Estimates from a network trained on simulations for known or invented materials:

(10-10)-oriented Ge1 Ni1 surface (P6₃/mmc) / ML-r2SCAN meta-GGA / workfunction 4.65 eV
(111)-oriented Hf1 Ir2 Tb2 surface (C2/c) / ML-r2SCAN meta-GGA / workfunction 3.19 eV
(111)-oriented ordered Zr₁.₅Ti₀.₅N surface (P4₂/mnm) / ML-DFT-LDA / workfunction 3.87 eV
Sr7Mg8Zr (Cmcm), (001) surface / ML-r2SCAN meta-GGA / workfunction 2.88 eV
HfZnAg (Cmmm), (100) surface / ML-r2SCAN meta-GGA / workfunction 4.28 eV
Nb2Sb3Al (P63/mmc), (0001) surface / ML-r2SCAN meta-GGA / workfunction 4.59 eV
(101)-oriented Li4 N17 Ti8 V4 Zn1 surface (I4/m) / ML-r2SCAN meta-GGA / workfunction 3.44 eV
MnFeIrAl (F-43m), (210) surface / ML-r2SCAN meta-GGA / workfunction 4.28 eV
(110)-oriented Pd1 Ru1 V1 surface (Cmc2₁) / ML-r2SCAN meta-GGA / workfunction 4.45 eV
(201)-oriented Al1 Li2 Mn2 Se5 surface (C2) / ML-r2SCAN meta-GGA / workfunction 5.51 eV
(10-10)-oriented Al1 N4 Ti6 surface (P6₃/mmc) / ML-r2SCAN meta-GGA / workfunction 3.55 eV
(111)-oriented Ag1 Nb1 S4 Si1 surface (Pmma) / ML-r2SCAN+rVV10 / workfunction 5.21 eV
SrCaZnGe (F-43m), (110) surface / ML-r2SCAN+rVV10 / workfunction 2.88 eV
(001)-oriented In3 Ir1 surface (Cmcm) / ML-r2SCAN meta-GGA / workfunction 4.18 eV
(0001)-oriented Al3 Ge1 In2 surface (P-3m1) / ML-r2SCAN meta-GGA / workfunction 4.09 eV
(01-18)-oriented In1 Sb1 Si1 Sn1 surface (R3m) / ML-r2SCAN meta-GGA / workfunction 4.50 eV